A fitted model's guesses.

With ML-r2SCAN, we obtain for the Cs₂Cu₂S₅(100) surface [Cmcm] an ionization potential of 3.9 eV.
Calculations on the (001) surface of AgGa3P2Se2 [P-4m2] with ML-r2SCAN yield an ionization potential of 5.1 eV.
With ML-r2SCAN, we obtain for the Zn₄P₆N₁₂O(100) surface [I-43m] an ionization potential of 5.5 eV.
Calculations on the ThPdSn(110) surface [F-43m] with ML-r2SCAN+rVV10 yield an ionization potential of 3.7 eV.
With ML-r2SCAN, we obtain for the Ag₂PdSi₅S₁₂(001) surface [P4/n] an ionization potential of 5.7 eV.
With ML-r2SCAN+D4, we obtain for the TeSe₂I₂(110) surface [I4/m] an ionization potential of 5.8 eV.
Calculations on the PdSnI₆(11-20) surface [R-3] with ML-r2SCAN+rVV10 yield an ionization potential of 6.1 eV.
With ML-r2SCAN, we obtain for the C₁₄H₁₄N₄S₂(011) surface [P2₁/c] an ionization potential of 5.2 eV.
Calculations on the (01-2) surface of MnInCr2O6 [P1] with ML-r2SCAN+U yield an ionization potential of 5.5 eV.
Calculations on the ScAsS₃(210) surface [P2₁/m] with ML-r2SCAN yield an ionization potential of 5.9 eV.
Calculations on the K₃Sr₃Nd₂Ni₂Sb₂P₃(111) surface [Pcca] with ML-r2SCAN (remark: 4f levels left out) yield an ionization potential of 2.4 eV.
With ML-r2SCAN+rVV10, we obtain for the (001) surface of Mg4Te3Se [P1] an ionization potential of 6.1 eV.